Compound, Symmetry, Method, Remark, Result
non-crystalline Mg17.4Al14.1Hf10O58.5, -, ML-r²SCAN with HSE06's shift, a learned potential made the glass; this method failed a lab check, estimated Tauc-plot optical bandgap 5.58 eV
Pr4Si2O7Se3, "I41/amd, #141", ML-DD-RSH-CAM with spin-orbit coupling, 4f levels left out, estimated band gap 3.74 eV
Na3InGa12Se20, "P21, #4", ML-r2SCAN, -, formation energy -0.81 eV/atom
"Ta5B6 on Si(110), with segregated As", -, ML-r²SCAN with HSE06 band edges, this method failed a lab check, n-type barrier height 0.36 eV
CaVZnGe2Pt5(10-12) surface, "P3m1, #156", ML-r2SCAN, -, work function 4.25 eV
"PbTiO3/BaxSr1−xTiO3 (x = 0.5) heterojunction, coherently strained to (001)-oriented SrTiO3", -, an ML model of a dielectric-dependent hybrid + spin-orbit coupling, this method failed a lab check, conduction-band edge of Ba0.5Sr0.5TiO3 above that of PbTiO3 0.02 eV
InBi(102) contact to Rb2Te(111), -, ML-r²SCAN+rVV10 with HSE06 band edges, this method failed a lab check, n-type barrier height 1.26 eV
Rb6CaCl8, R-3, ML-HSE06, -, optical dielectric constant 2.32
a-Al0.8Hf0.2O0.97N0.42/monolayer WSe2 gate stack, -, ML-r²SCAN with hybrid band edges, a learned potential made the glass; this method failed a lab check, conduction-band offset ΔE_c (barrier for electrons) 1.29 eV
Pt2Si(112) covered by CuPd(110), -, ML-r²SCAN+rVV10, this method failed a lab check, ideal work of separation (W_sep) 3.32 J/m^2
Ho5Se7, C2/m, ML-r2SCAN, -, electrical resistivity at 300 K 86 micro-ohm cm
ScTi6Ru7, "R-3, #148", ML-r2SCAN, -, ħω_p 4.53 eV
cubic CdSe(110) deposited on LaRhO3(100), -, ML-r²SCAN+rVV10 with HSE06 band edges, -, valence-band edge of CdSe above that of LaRhO3 -0.29 eV
non-crystalline Zn42.2Sn5.2O52.6, -, ML-r2SCAN, a learned potential made the glass, static relative permittivity 13.0
Hf3Sc3Si2B10(10-10) surface, "P-62m, #189", ML-RPBE, -, RPBE adsorption energy of H -0.89 eV
InAlO2(40-41) surface, "R-3m, #166", ML-r2SCAN, -, surface energy 0.95 J/m^2